Estimates for ideal, clean interfaces

compound & functional & remark & work of separation [J/m²] \\
\hline
tetragonal TaTe$_{4}$(100) on hexagonal Mg(10-10) & estimated r²SCAN+rVV10 & - & 0.98 \\
ζ-Fe2N-type W$_{2}$C(010) on cubic Ca(111) & estimated r²SCAN+rVV10 & - & 3.04 \\
Pm-3m KNiF3(100) on Pm-3m KMgF3(100) & estimated r²SCAN+rVV10 & - & 1.4 \\
orthorhombic WP$_{2}$(010) on tetragonal Mo$_{5}$Ge$_{3}$(100) & estimated r²SCAN+rVV10 & - & 2.19 \\
cubic Sc$_{3}$InN(100) on orthorhombic CsCuO(100) & estimated r²SCAN+rVV10 & this method failed a lab check: work of separation & 1.41 \\
cementite-type Cr$_{3}$C(011) on orthorhombic Bi$_{2}$SiO$_{5}$(110) & estimated r²SCAN+rVV10 & this method failed a lab check: work of separation & 2.69 \\
hexagonal Ta$_{2}$AlC(0001) on cubic CdTe(111)B & estimated r²SCAN+rVV10 & this method failed a lab check: work of separation & 2.63 \\
trigonal TiTe$_{2}$(0001) on cubic BP(100) & estimated r²SCAN+rVV10 & this method failed a lab check: work of separation & 0.91 \\
CrB-type NiB(010) on tetragonal BaS$_{3}$(100) & estimated r²SCAN+rVV10 & this method failed a lab check: work of separation & 1.01 \\
Sb(0001) on ReB2(10−10) (rhenium diboride structure) & estimated r²SCAN+rVV10 & this method has passed no lab check, and failed one on pairs that react & 1.71 \\
CsCl-type HoRh(110) on monoclinic MgV$_{2}$O$_{6}$(001) & estimated r²SCAN+rVV10 & this method failed a lab check: work of separation & 2.15 \\
trigonal CaCd$_{2}$P$_{2}$(0001) on β-ThCl$_{4}$(100) & estimated r²SCAN+rVV10 & - & 0.24 \\
Rh(001) on a B-terminated rhenium diboride-type ReB$_{2}$(0001) substrate & estimated r²SCAN+rVV10 & this method has passed no lab check, and failed one on pairs that react & 4.6 \\
hexagonal Zr$_{5}$Al$_{3}$C(10-10) on monoclinic Pt$_{3}$Si(10-1) & estimated r²SCAN+rVV10 & - & 4.38 \\
monoclinic Co$_{2}$Al$_{9}$(011) on orthorhombic K$_{2}$PtS$_{2}$(011) & estimated r²SCAN+rVV10 & this method failed a lab check: work of separation & 0.71 \\
cubic TiRu(100) on orthorhombic perovskite NaMgF$_{3}$(001) & estimated r²SCAN+rVV10 & this method failed a lab check: work of separation & 1.2 \\
cubic Laves phase MgCu$_{2}$(100) on rhombohedral AlF$_{3}$(10-14) & estimated r²SCAN+rVV10 & this method failed a lab check: work of separation & 0.82 \\
monoclinic MgGeO$_{3}$(11-1) on monoclinic As$_{2}$Te$_{3}$(100) & estimated r²SCAN+rVV10 & - & 0.3 \\
hexagonal MoC(10-11) on fcc Cu(111) & estimated r²SCAN+rVV10 & - & 3.17 \\
cubic CaTe(100) on cubic CdSe(100) & estimated r²SCAN+rVV10 & - & 0.73 \\
A15 W(111) on wurtzite CuI(10-10) & estimated r²SCAN+rVV10 & this method failed a lab check: work of separation & 2.2 \\
hexagonal Ti$_{2}$AlC(0001) on tetragonal Zr$_{2}$Ni(101) & estimated r²SCAN+rVV10 & - & 3.67 \\
hexagonal NbSe$_{2}$(0001) on rhombohedral Ca$_{2}$Pt$_{3}$O$_{8}$(0001) & estimated r²SCAN+rVV10 & this method failed a lab check: work of separation & 0.63 \\
Pm-3m NiAl(110) on I41md NbAs(103) & estimated r²SCAN+rVV10 & - & 2.08 \\
tetragonal ScVO$_{4}$(101) on cubic Ge(100) & estimated r²SCAN+rVV10 & - & 0.62 \\
P6/mmm ThIr5(11-21) on P63/m AcCl3(10-10) & estimated r²SCAN+rVV10 & this method failed a lab check: work of separation & 0.7 \\
rhombohedral Pt$_{3}$Te$_{4}$(0001) on hexagonal YGa$_{2}$(10-11) & estimated r²SCAN+rVV10 & - & 1.01 \\
orthorhombic K$_{2}$SO$_{4}$(001) on cubic CaS(100) & estimated r²SCAN+rVV10 & - & 0.33 \\
I-4 Zr3Te(100) on Fm-3m Au(100) & estimated r²SCAN+rVV10 & - & 3.17 \\
P-62m TaN(10-11) on Pnma PrScO3(100) & estimated r²SCAN+rVV10 & this method failed a lab check: work of separation & 2.14 \\
P-3m1 PdTe2(0001) on Cmcm BaZnOS(110) & estimated r²SCAN+rVV10 & this method failed a lab check: work of separation & 0.6 \\
Im-3m Ta(100) on I41/a BaAu2O4(100) & estimated r²SCAN+rVV10 & this method failed a lab check: work of separation & 5.21 \\